Estimates from a network trained on simulations for possibly hypothetical materials (not simulated directly).

ML-r2SCAN run on tetragonal CuEr₂O₄ [#130], temperature: 300 K finished: κL = 6 W m-1 K-1
ML-r2SCAN run on Ba6PdSn2Nb [R3] finished: elastic stiffness constant C11 = 40 GPa
ML-r2SCAN+rVV10 run on tetragonal LiRbSe [#129] finished: elastic stiffness constant C33 = 37 GPa
ML-r2SCAN+U shifted to the HSE06 gap run on trigonal AlCrTeMoO₈ [#164] finished: long-wavelength birefringence = 0.09
ML-HSE06 run on SiC [R3m], As on Si's site (remark: further charges may be stable) finished: donor ionization energy (+1/0) = 0.0 eV
ML-r2SCAN+rVV10 shifted to the HSE06 gap run on orthorhombic K₁₂Cs₄Se₃SBr₈ [#36] finished: ideal PCE at 0.5 μm absorber thickness (direct transitions only) = 2 %
ML-r2SCAN run on monoclinic AlAg₅ [#12] (remark: probably metallic, and in good metals electrons carry most of the heat) finished: minimum lattice thermal conductivity κ_min = 0.62 W m-1 K-1
ML-r2SCAN+rVV10 run on AgGeTeSe [Cm] finished: smallest intraband plasma frequency = 1.0 eV